Machine-learning estimates, not calculations

| Formula | Theory | Work of separation [J m⁻²] |
|---|---|---|
| tetragonal Sn(100) on a cubic CoAl(100) substrate | estimated r2SCAN+rVV10 | 4.12 |